Task: estimate the ML-r2SCAN+rVV10 with HSE06 band edges result for monolayer WSi2N4 on In(001) (remark: this method failed a lab check).
Answer: Schottky barrier to the conduction band 0.88 eV

Task: estimate the ML-DFT (r2SCAN) result for Re$_4$Co$_3$Ru [P-6m2, no. 187].
Answer: B$_0$ 319 GPa

Q: What does ML-DFT (r2SCAN) give for a-Si$_{0.66}$Al$_{0.18}$La$_{0.16}$O$_{1.11}$N$_{0.48}$ (remark: a learned potential made the glass)?
A: The static relative permittivity is 9.5.

Q: What does an ML model of the study of a defect (r2SCAN, against HSE06's band edges) give for an interstitial Mg atom ($\mathrm{Mg_{i}}$) in zinc metagermanate (ZnGeO$_3$) [R3c, no. 161] (remark: further charges may be stable)?
A: The defect formation energy E$_f$ (E$_F$ at midgap, most favorable chemical potentials) is 1.51 eV.

Q: What does ML-r2SCAN+rVV10 with HSE06 band edges give for Fm-3m CeO2(110) on P63mc InN(0001)A?
A: The VBO (CeO$_2$ − InN) is -1.45 eV.

Task: estimate the ML-DFT-PBEsol result for Sr$_2$Y$_3$Zn$_2$Ga$_6$Pd$_6$ [P-6, no. 174].
Answer: shear modulus 25.4 GPa

Q: What does ML-DFT (r2SCAN) give for Ba$_5$Sn [C2/m, no. 12]?
A: The ΔH$_f$ is -0.29 eV/atom.

Q: What does ML-r2SCAN with HSE06 band edges give for Te on Sb's site in TaRuSb [F-43m] (remark: further charges may be stable)?
A: The donor level (1+/0) above E$_v$ is 1.28 eV.

Q: What does an ML model of a dielectric-dependent hybrid+SOC give for the Ba$_{0.5}$Sr$_{0.5}$Ti$_{0.5}$Ge$_{0.5}$O$_3$/AgNbO$_3$ interface, coherently strained to (001)-oriented PrScO$_3$ (remark: this method failed a lab check)?
A: The CBO (AgNbO$_3$ − Ba$_{0.5}$Sr$_{0.5}$Ti$_{0.5}$Ge$_{0.5}$O$_3$) is -1.34 eV.

Task: estimate the ML-hybrid DFT (HSE06) result for PrP$_5$O$_{14}$ [P1, no. 1] (remark: 4f levels left out).
Answer: estimated band gap 7.55 eV

Task: estimate the ML-DFT (r2SCAN) result for Sc6Cu2Ag3Pd4 [Cm].
Answer: B$_0$ 106 GPa

Q: What does ML-DFT (r2SCAN) give for Ra$_3$B$_6$O$_{11}$(OH)$_2$ [P-1, no. 2]?
A: The ΔH$_f$ is -2.68 eV/atom.

Q: What does ML-RPBE give for the TmNiGa$_4$ (111) surface [Cmcm, no. 63]?
A: The E$_{ads}$(H) from RPBE is -0.22 eV.

Task: estimate the ML-DFT (r2SCAN) result for MgZnGeO$_4$ [Cmcm, no. 63] (remark: without LO-TO splitting).
Answer: top zone-centre optical mode 795 cm⁻¹

Task: estimate the ML-r2SCAN+rVV10, quasi-harmonic to first order result for Rb$_2$Nb$_3$F$_9$ [C2/m, no. 12].
Answer: mean linear thermal expansion coefficient at 300 K from r2SCAN 21.2 ×10⁻⁶ K⁻¹

Q: What does ML-r2SCAN+rVV10 with HSE06 band edges give for monoclinic Ga$_2$Se$_3$ (010) on a trigonal Sm$_2$O$_2$Se (01-11) substrate (remark: 4f levels left out)?
A: The VBO (Ga$_2$Se$_3$ − Sm$_2$O$_2$Se) is 0.28 eV.

Q: What does ML-DFT (r2SCAN) give for LiAuCl$_6$ [R-3, no. 148]?
A: The ε$_s$ is 6.9.

Q: What does ML-DFT (r2SCAN) give for the (112) surface of Cr17FeSi36 [P4/mmm]?
A: The WF is 4.53 eV.

Q: What does ML-r2SCAN+rVV10 give for a-ZrO$_2$-La$_2$O$_3$-Ta$_2$O$_5$ (molar ratio 71:23.9:5.2) (remark: a learned potential made the glass)?
A: The energy of formation ΔE$_f$ is -3.68 eV/atom.

Task: estimate the ML-DFT (r2SCAN) result for Y$_3$Mg$_3$CuZnGa [P-6, no. 174].
Answer: ω$_p$ 3.23 eV

Q: What does ML-r2SCAN+rVV10 give for the BaRe$_2$ (11-21) surface [P6$_3$/mmc, no. 194]?
A: The WF is 2.44 eV.

Task: estimate the ML-DFT (r2SCAN) result for a neutral Ti monovacancy (VTi) in Ti$_2$NiB$_3$ [P3m1, no. 156] (under titanium-rich conditions).
Answer: E$_{form}$ 4.18 eV

Task: estimate the ML-G0W0 with spin-orbit coupling result for Sr$_2$InNbO$_6$ [Fm-3m, no. 225].
Answer: estimated band gap 5.76 eV

Q: What does ML-DFT (r2SCAN) give for HfCO [I4$_1$/amd, no. 141]?
A: The B$_0$ is 232 GPa.

Q: What does ML-r2SCAN+U give for AgCrF$_6$ [R-3, no. 148]?
A: The B$_0$ is 27.5 GPa.

Q: What does ML-DFT (r2SCAN) give for BeInAlSiP$_4$ [I-4, no. 82]?
A: The optical dielectric constant calculated with r2SCAN is 8.8.

Task: estimate the ML-r2SCAN+rVV10 with HSE06 band edges result for the PdBi$_2$/1L ZrS$_3$ junction (remark: this method failed a lab check).
Answer: Schottky barrier to the conduction band 0.06 eV

Q: What does ML-DFT (r2SCAN) give for NiBe2 [I4/mmm]?
A: The estimated band gap is 0.00 eV.

Task: estimate the ML-hybrid DFT (HSE06) result for interstitial O ($\mathrm{O_{i}}$) in Ga$_2$Si$_2$O$_7$ [P-1, no. 2] (remark: further charges may be stable).
Answer: donor level (1+/0) above E$_v$ 1.61 eV

Q: What does ML-r2SCAN+rVV10 give for body-centered cubic Ta (100)/tetragonal CuAlS$_2$ (101) (remark: this method failed a lab check)?
A: The work of separation is 2.49 J/m².

Task: estimate the ML-DFT (r2SCAN) result for RaBi$_2$Si$_3$O$_9$(TeO$_3$) [P2$_1$3, no. 198] (temperature: 300).
Answer: average LTC at 300 K excluding isotope scattering, from r2SCAN Boltzmann transport calculations 1.42 W/m·K

Q: What does ML-RPBE give for the (001) surface of Ga9Zn2Hg2CSb2 [P4mm]?
A: The E$_{ads}$(H) from RPBE is 0.45 eV.